Estimates, from a fitted model

For each compound: ML-estimated static dielectric constant; ML-estimated formation enthalpy per atom [eV per atom]; ML-estimated highest optical mode frequency [cm⁻¹]; ML-estimated electronic dielectric constant; ML-estimated melting point [K]
Ca₀.₈₄Sr₀.₁₆MnO₃, 37, -2.58, 730, 7.1, 1924
SmSbO₃, 16, -2.69, 670, 4.6, 1501
KAs₂H₅O₆, 5.8, -1.27, 2100, 2.6, 534
BaSiSnO5, 11, -2.84, 1000, 3.2, 1901
Sr₂BeGe₂O₇, 9, -2.72, 960, 2.9, 1823
Ta₃Al₂H₁₂N₃O₁₂, 9, -1.74, 2800, 3.4, 976
Ga₀.₈₉Fe₁.₁₁S₃, 12, -0.73, 420, 8.0, 1205
Ba₁.₃₃Sr₀.₆₇SnO₄, 18, -2.76, 690, 3.9, 2166
TaInS4, 25, -0.90, 400, 9, 1290
MgTeO₄, 10, -1.88, 810, 3.5, 1621
Ba0.6Sr1.4NbInLa0.036O6.05, 28, -2.95, 800, 4.3, 2161
Ni₀.₅₈Fe₀.₄₂O (Fm3̄m), 14, -1.37, 460, 5.3, 1807
HoTiV₀.₁Ta₀.₉O₆, 26, -3.41, 870, 4.7, 1970
Cl₄N₅ (P2₁/c), 4.0, 0.25, 1400, 3.1, 209
HS₂Br₂NO₄, 5.8, -0.58, 2400, 3.4, 344
PrSmReO5, 22, -3.05, 750, 5.1, 2140